Surrogate-model predictions

According to estimated r2SCAN+rVV10, ZrS (001) on top of Nb2B3 (010) has a work of separation W_sep of 2.32 J m⁻². According to estimated r2SCAN+rVV10, Ca3SiO (001) on top of Y6WO12 (01-12) has a work of separation W_sep of 1.8 J m⁻².